Calculated results with some random noise added

When In occupying one Hf site and substitutional Ta on the Hf site side by side in monoclinic HfO2 [P21/c] is calculated with approximate HSE06, the binding energy for In_Hf(-1) + Ta_Hf(+1) → In_Hf–Ta_Hf(0) is 0.02 eV.
When silicon on the gallium site paired with the gallium vacancy in wurtzite GaN is calculated with approximate HSE06, the binding energy with the Fermi level at mid-gap is 1.34 eV.
We ran approximate HSE06 on a nearest-neighbor pair of substitutional Zr on the Al sublattice and Ca at an Al site in α-Al2O3 and found that its neutral binding energy is 5.81 eV.
When P replacing a C atom next to substitutional P on the C sublattice in 4H-SiC is calculated with approximate HSE06, the neutral-state association energy is -0.55 eV.